PdAu2Bi4 (space group R-3m, No. 166) was studied in ML-r²SCAN, where its absorptive part of the interband relative permittivity at 2 eV equals 19.9.
La3Li2Cu4 (space group P3m1, No. 156) was studied in ML-r²SCAN, where its absorptive part of the interband relative permittivity at 2 eV equals 10.8.
Within ML-r²SCAN, Sr3ZnGa8Cu3Pt6 (space group Pmmm, No. 47) is found to have an absorptive part of the interband relative permittivity at 2 eV of 13.1.
Sn2Au5Si2 (space group P-1, No. 2) was studied in ML-r²SCAN, where its absorptive part of the interband relative permittivity at 2 eV equals 23.3.
LaMgAgCu (space group F-43m) was studied in ML-r²SCAN, where its absorptive part of the interband relative permittivity at 2 eV equals 11.3.
Within ML-r²SCAN, Nb3AlPtAu (space group P-1, No. 2) is found to have an absorptive part of the interband relative permittivity at 2 eV of 24.3.
Within ML-r²SCAN, Cr2GeSe4 (space group Fd-3m, No. 227) is found to have an absorptive part of the interband relative permittivity at 2 eV of 6.9.
Within ML-r²SCAN, HfPdAg2 (space group Cmcm) is found to have an absorptive part of the interband relative permittivity at 2 eV of 18.8.
Al2CuAg2Sn2Au2 (space group Pmma, No. 51) was studied in ML-r²SCAN, where its absorptive part of the interband relative permittivity at 2 eV equals 20.5.
Within ML-r²SCAN, MgZrGaNi4Ge (space group P6_322, No. 182) is found to have an absorptive part of the interband relative permittivity at 2 eV of 16.6.
Within ML-r²SCAN, La3Ni (space group Cmcm) is found to have an absorptive part of the interband relative permittivity at 2 eV of 21.7.
Within ML-r²SCAN, Hf5MoPt4W3 (space group P4/mmm, No. 123) is found to have an absorptive part of the interband relative permittivity at 2 eV of 24.6.
La6ZrSb2Se3 (space group C2/m, No. 12) was studied in ML-r2SCAN+rVV10, where its absorptive part of the interband relative permittivity at 2 eV equals 6.8.
Within ML-r²SCAN, Ti2TaV (space group F-43m, No. 216) is found to have an absorptive part of the interband relative permittivity at 2 eV of 14.5.
Mn3AgSe (space group Pm-3m) was studied in ML-r²SCAN, where its absorptive part of the interband relative permittivity at 2 eV equals 16.1.
Within ML-r²SCAN, Ti6InSnAu2 (space group C2) is found to have an absorptive part of the interband relative permittivity at 2 eV of 20.6.
VZn6 (space group R-3) was studied in ML-r²SCAN, where its absorptive part of the interband relative permittivity at 2 eV equals 23.5.
Within ML-r²SCAN, EuNi5In (space group R-3m, No. 166) is found to have an absorptive part of the interband relative permittivity at 2 eV of 19.8.
Sc4Mg2Sn3 (space group C2/m, No. 12) was studied in ML-r²SCAN, where its absorptive part of the interband relative permittivity at 2 eV equals 18.4.
Within ML-r²SCAN, Sn8ZnGa2 (space group C2/m, No. 12) is found to have an absorptive part of the interband relative permittivity at 2 eV of 24.0.
Within ML-r²SCAN, Si3Pt (space group P2/m, No. 10) is found to have an absorptive part of the interband relative permittivity at 2 eV of 14.7.
La2SiBi (space group Cmcm, No. 63) was studied in ML-r2SCAN+rVV10, where its absorptive part of the interband relative permittivity at 2 eV equals 13.3.
Within ML-r²SCAN, ErHf2NbCo4B4 (space group R-3m, No. 166) is found to have an absorptive part of the interband relative permittivity at 2 eV of 23.6.
Within ML-r²SCAN, TbVGe (space group P4/nmm, No. 129) is found to have an absorptive part of the interband relative permittivity at 2 eV of 20.3.
Ca3Ac3ScS8 (space group R-3m) was studied in ML-r²SCAN, where its absorptive part of the interband relative permittivity at 2 eV equals 0.415.
FeCu2Zn7 (space group P4/mnc, No. 128) was studied in ML-r²SCAN, where its absorptive part of the interband relative permittivity at 2 eV equals 23.4.
In2CuAg3F12 (space group I4_1md, No. 109) was studied in ML-r²SCAN, where its absorptive part of the interband relative permittivity at 2 eV equals 0.552.
Within ML-r²SCAN, MoReOsC (space group P-3, No. 147) is found to have an absorptive part of the interband relative permittivity at 2 eV of 32.1.
Mg2YRh (space group Amm2) was studied in ML-r2SCAN+rVV10, where its absorptive part of the interband relative permittivity at 2 eV equals 14.6.
Within ML-r²SCAN, Sr13Ga9NiAg3 (space group P4/mmm, No. 123) is found to have an absorptive part of the interband relative permittivity at 2 eV of 10.2.
Y9Mg5Ga4 (space group P4/mmm, No. 123) was studied in ML-r²SCAN, where its absorptive part of the interband relative permittivity at 2 eV equals 21.1.
Within ML-r²SCAN, CaAl2 (space group Fd-3m, No. 227) is found to have an absorptive part of the interband relative permittivity at 2 eV of 14.6.